Calculated results with some random noise added

Compound	System	Functional	Binding energy (positive if they attract) (Si_Al(+1) + Zr_Al(0) → Si_Al–Zr_Al(+1)) [eV]
wurtzite AlN	nearest-neighbour configuration of Si substituting for Al and Zr at a site normally held by Al	approximate HSE06	0.72